Rough figures, taken from calculations and perturbed at random

Formula	Space group	System	Functional	Result
monoclinic HfO2	P21/c	Sn on Hf's site next to a vacancy of O	approximate HSE06	E<sub>b</sub> (positive if bound) for Fermi level at the host's own trapped hole's level 0.21 eV
wurtzite GaN	P63mc	Si on Ga's site next to a vacancy of N	approximate HSE06	E<sub>b</sub> (positive if bound) for Si<sub>Ga</sub><sup>+</sup> + V<sub>N</sub><sup>-</sup> -> (Si<sub>Ga</sub>-V<sub>N</sub>)<sup>0</sup> 0.22 eV